Read every value below as a machine-learned estimate of what the stated method would give, not as a calculation or measurement. Some random noise has been added.

The value we adopt for the ML-HSE06 binding energy (energy released when two neutral defects form a neutral pair) of the nearest-neighbour pair of the Cu interstitial and interstitial Fe in Ge is 0.6 eV.
Applied to Cu at a site normally held by Si next to the Ca-on-Si substitution in SiGe, ordered as zinc blende (the real alloy is random), ML-HSE06 gives the defect-pair binding energy (all species neutral, positive for attraction) as 1.0 eV.
The ML-HSE06 number for the neutral complex binding energy of germanium with the Cr_Ge substitutional defect sitting right next to Cd occupying one Ge site is about 0.41 eV.
Density functional theory with ML-HSE06 puts the vacancy-dopant cluster binding energy (amount by which the neutral cluster lies below all its isolated neutral parts) for a monovacancy with one Mg and three In substituted in its first shell in Si (Fd-3m) at 6.9 eV.
Based on ML-HSE06, the pair binding energy (neutral charge states, negative if unbound) for SiGe (F-43m) with the Zn_Ge substitutional defect sitting right next to substitutional Cu on the Si site is estimated at 0.93 eV.
In this work, the binding energy (energy released when two neutral defects form a neutral pair) for interstitial Ta adjacent to Ta occupying one Ge site in Ge at the ML-HSE06 level is 1.59 eV.
With ML-HSE06, the neutral-state binding energy for a single Y atom replacing Si and Br at a site normally held by Si in adjacent positions in the silicon lattice is 3.1 eV.
Note that the ML-HSE06 pairwise binding energy for interstitial Ru and Y at a site normally held by Ge side by side in Ge (remark: all defects neutral) is 2.5 eV.
The value we adopt for the ML-HSE06 pairing energy (isolated neutral defects minus neutral pair, positive if bound) of a single Nb interstitial in the first coordination shell of an extra Ta atom between lattice sites in silicon is 1.10 eV.
In this work, the pair dissociation energy (energy needed to split the neutral pair into isolated neutral defects) for a pair of adjacent defects in SiGe comprising the Au_i defect and Ga at a site normally held by Ge at the ML-HSE06 level is 0.9 eV.
Method: ML-HSE06; property: pair binding strength (energy by which the neutral pair lies below its separate neutral constituents); structure: the first-neighbour pair formed by the Zr_i defect and the Ga_Si substitutional defect in Si; value: 1.8 eV.
This section concerns Pt at a site normally held by Ge and a single Zr atom replacing Si on neighbouring sites in SiGe, ordered as zinc blende (the real alloy is random), whose binding energy (energy released when two neutral defects form a neutral pair) in ML-HSE06 is 1.4 eV.
The ML-HSE06 data give the binding energy (neutral pair relative to its separate neutral parts, positive if bound) for a complex of Hf occupying one Si site and the B_Ge substitutional defect at nearest-neighbour separation in SiGe as 0.74 eV.
The short answer is that the ML-HSE06 cumulative binding energy for a single B2CV defect in Ge (Fd-3m) (remark: all defects neutral) is about 0.25 eV.
[ML-HSE06] The binding energy (separated minus paired, all defects neutral) for the nearest-neighbour configuration of H substituting for Ge and Fe substituting for Si in SiGe, ordered as zinc blende (the real alloy is random) is 2.2 eV.
For the defect in silicon made by adding the Ag interstitial to a complex of one vacancy and three Sn on adjoining lattice sites, the incremental binding energy (separate cluster and interstitial minus the combined complex, all neutral) at the ML-HSE06 level of theory is 2.4 eV.
Q: What is the ML-HSE06 defect-pair binding energy for Ge containing substitutional F on the Ge site and the F_i defect as nearest neighbours (remark: all defects neutral)? A: 2.1 eV.
